Properties predicted by machine learning.

V₂Ca₂BaO₈(011̄5) slab (R3̄m, rhombohedral) by ML-DFT-r2SCAN → filled surface-state position with respect to the VB maximum 0.301 eV
C₂H₅CsN₃O₃PS₂(010) slab (P1̄, triclinic) by ML-r²SCAN+rVV10 → filled surface-state position with respect to the VB maximum 0.198 eV
Mg6HfV2O10 (P21/m), (001) surface by ML-DFT-r2SCAN → filled surface-state position with respect to the VB maximum 0.174 eV
BeTiN2 (I-42d), (101) surface by ML-DFT-r2SCAN → filled surface-state position with respect to the VB maximum 0.84 eV
BiSe₂(100) slab (Pa3̄, cubic) by ML-DFT-r2SCAN → filled surface-state position with respect to the VB maximum 0.138 eV
TaYBa₂O₆(010) slab (P2₁/c, monoclinic) by ML-DFT-r2SCAN → filled surface-state position with respect to the VB maximum 0.451 eV
Zn₃B₂O₆(001) slab (P1̄, triclinic) by ML-DFT-r2SCAN → filled surface-state position with respect to the VB maximum 0.420 eV
PbCN₂(011̄2) slab (R3̄m, rhombohedral) by ML-DFT-r2SCAN → filled surface-state position with respect to the VB maximum 0.175 eV
HfGe₂O₆(111̄) slab (C2/c, monoclinic) by ML-DFT-r2SCAN → filled surface-state position with respect to the VB maximum 0.60 eV
ZrGa₂O₅(010) slab (Pbam, orthorhombic) by ML-DFT-r2SCAN → filled surface-state position with respect to the VB maximum 0.479 eV
SiTe₂(100) slab (Fdd2, orthorhombic) by ML-r²SCAN+rVV10 → filled surface-state position with respect to the VB maximum 0.289 eV
HgO₂(110) slab (C2/c, monoclinic) by ML-DFT-r2SCAN → filled surface-state position with respect to the VB maximum 0.159 eV
GaSO₄F(001) slab (C2/c, monoclinic) by ML-r²SCAN+U → filled surface-state position with respect to the VB maximum 0.60 eV
RhSO₄F(001) slab (P1̄, triclinic) by ML-DFT-r2SCAN → filled surface-state position with respect to the VB maximum 0.207 eV
Ba2O(O2) (P63/mmc), (10-11) surface by ML-DFT-r2SCAN → filled surface-state position with respect to the VB maximum 0.197 eV
SnO₂(110) slab (Pa3̄, cubic) by ML-DFT-r2SCAN → filled surface-state position with respect to the VB maximum 0.69 eV